Approximate values from a learned model for possibly hypothetical materials.

1. RhNd₂Ge₃ (No. 25): ML-r2SCAN shear modulus 44.7 GPa
2. ZrS$_{3}$(001) (P2$_{1}$/m)/Al$_{2}$O$_{3}$(0001) (R$\bar{3}$c) interface: ML-r2SCAN+rVV10 with HSE06 band edges valence offset (film less substrate) 0.18 eV
3. a-Ta$_{0.65}$Ba$_{0.27}$Pb$_{0.08}$O$_{x}$: ML-r2SCAN+rVV10 (remark: a learned potential made the glass) formation energy -3.08 eV/atom
4. MoSc$_{2}$O$_{6}$ (C222, No. 21): ML-r2SCAN+rVV10 energy of formation -3.10 eV/atom
5. a-Sb–Te–Se–S (23 at.% Sb, 20 at.% Te, 32 at.% Se and 25 at.% S): ML-r2SCAN (remark: a learned potential made the glass) static dielectric constant 23.7
6. Ba$_{5}$Se$_{4}$S (Immm, No. 71), iron-on-barium substitution (Fe$_\text{Ba}$): ML-r2SCAN+rVV10 with HSE06 band edges (remark: further charges may be stable) transition level above valence band (0/-1) 2.58 eV
7. a-La$_{0.41}$Te$_{0.36}$W$_{0.23}$O$_{x}$: ML-r2SCAN+rVV10 (remark: a learned potential made the glass) Young's modulus 48.3 GPa
8. In$_{2}$Te$_{5}$ (Cc, No. 9), at T = 300 K: ML-r2SCAN+rVV10 isotopically pure lattice thermal conductivity 1.27 W/(m K)
9. KRbBi4Te4As2 (I-4m2): ML-r2SCAN+rVV10 bulk modulus 31.8 GPa
10. Zn7Ni8TiO16 (R-3m), (0001) surface: ML-r2SCAN+U surface energy 1.33 J/m2
11. H$_{23}$C$_{28}$NCl$_{2}$O$_{3}$ (Cc, No. 9): ML-r2SCAN+rVV10 bulk modulus 11.9 GPa
12. W$_{2}$Fr$_{4}$I$_{3}$Br$_{9}$ (P6$_{3}$mc, No. 186): ML-r2SCAN energy of formation -1.22 eV/atom
13. MgBaI$_{4}$ (C2/m, No. 12): ML-r2SCAN and r2SCAN+rVV10 static permittivity 8.1
14. I-42m Ag2BaGeS4(100) on P6/mmm YB2(10-11): ML-r2SCAN+rVV10 (remark: this method failed a lab check) work of separation 1.58 J/m²
15. Ni(001)/AlF$_{3}$(11$\bar{2}$0) interface: ML-r2SCAN+rVV10 with HSE06 band edges electron barrier 2.18 eV
16. Rb$_{3}$O$_{3}$Cl(11$\bar{2}$2) (P6/mmm, No. 191), from the bulk band edges: ML-r2SCAN ionization energy 2.67 eV